Estimates for ideal, clean interfaces

crystal & functional & remark & result \\
\hline
Pm-3m NdCd(110) on P31c Si3N4(10-10) & ML-r2SCAN+rVV10 & this method failed a lab check: work of separation & work of interfacial separation 2.84 J m⁻² \\
Fd-3m ScNi2(100) on Fm-3m Ir(110) & ML-r2SCAN+rVV10 & - & work of interfacial separation 5.13 J m⁻² \\
2H delafossite AgAlO$_2$(10$\bar{1}$0)/tetragonal LaOBr(001) & ML-r2SCAN+rVV10 & - & work of interfacial separation 0.27 J m⁻² \\
NiAl(110) on C(111) (diamond structure) & ML-r2SCAN+rVV10 & this method failed its lab check & work of separation (WoS) 1.17 J m⁻² \\
Im-3m W(110) on Pnma LaRhO3(100) & ML-r2SCAN+rVV10 & this method failed a lab check: work of separation & work of interfacial separation 4.41 J m⁻² \\
orthorhombic Ta$_5$B$_6$(010)/cubic GeTe(100) & ML-r2SCAN+rVV10 & this method failed a lab check: work of separation & work of interfacial separation 1.74 J m⁻² \\
F-43m InP(100) on P4mm BaTiO3(100) & ML-r2SCAN+rVV10 & - & work of interfacial separation 1.22 J m⁻² \\
trigonal Ta$_2$C(0001)/face-centered cubic Ag(100) & ML-r2SCAN+rVV10 & - & work of interfacial separation 3.3 J m⁻² \\
rhombohedral Bi(01$\bar{1}$2)/tetragonal Ta$_5$Ge$_3$(110) & ML-r2SCAN+rVV10 & - & work of interfacial separation 2.14 J m⁻² \\
P63/mmc Re(10-10) on Fm-3m Pt(100) & ML-r2SCAN+rVV10 & - & work of interfacial separation 5.7 J m⁻² \\
tetragonal Ba$_3$SiO$_5$(112)/pyrochlore Lu$_2$Sn$_2$O$_7$(110) & ML-r2SCAN+rVV10 & - & work of interfacial separation 1.19 J m⁻² \\
cubic Co$_2$MnSi(111)/orthorhombic TlF$_3$(101) & ML-r2SCAN+rVV10 & this method failed a lab check: work of separation & work of interfacial separation 3.9 J m⁻² \\
I4/mmm Pt2Si(112) on Pnma Ca2SiO4(100) & ML-r2SCAN+rVV10 & this method failed a lab check: work of separation & work of interfacial separation 0.89 J m⁻² \\
wurtzite-kesterite Ag$_2$ZnSiS$_4$(010)/wurtzite-stannite Cu$_2$MgSiS$_4$(010) & ML-r2SCAN+rVV10 & - & work of interfacial separation 0.77 J m⁻² \\
Co(0001)/valentinite-structured Sb$_2$O$_3$(100) & ML-r2SCAN+rVV10 & this method failed a lab check: a work of adhesion's change between two substrates & work of separation (WoS) 0.67 J m⁻² \\
cubic Fe(111)/trigonal InSiTe$_3$(0001) & ML-r2SCAN+rVV10 & this method failed a lab check: work of separation & work of interfacial separation 1.97 J m⁻² \\
Fm-3m VH2(111) on R-3m Sb(0001) & ML-r2SCAN+rVV10 & - & work of interfacial separation 0.59 J m⁻² \\
α-Ta(110)/orthorhombic Ag$_2$SO$_4$(011) & ML-r2SCAN+rVV10 & this method failed a lab check: work of separation & work of interfacial separation 2.45 J m⁻² \\
bct In(101)/Fe2P-type Pd$_2$Si(11$\bar{2}$1) & ML-r2SCAN+rVV10 & - & work of interfacial separation 1.84 J m⁻² \\
P-4m2 InGaP2(100) [zincblende (110)] on Fm-3m Ba2MgWO6(110) & ML-r2SCAN+rVV10 & - & work of interfacial separation 0.75 J m⁻² \\
Pb(001)/cuprite-structured Cu$_2$O(111) & ML-r2SCAN+rVV10 & this method failed a lab check: a work of adhesion's change between two substrates & work of separation (WoS) 1.11 J m⁻² \\
P63/mmc Mg(0001) on Fd-3m HfMo2(110) & ML-r2SCAN+rVV10 & - & work of interfacial separation 2.57 J m⁻² \\
P-62m Pd2Si(11-21) on P42/mnm TaO2(100) & ML-r2SCAN+rVV10 & - & work of interfacial separation 1.36 J m⁻² \\
Cmcm CrB(111) on Fm-3m KI(100) & ML-r2SCAN+rVV10 & this method failed a lab check: work of separation & work of interfacial separation 0.42 J m⁻² \\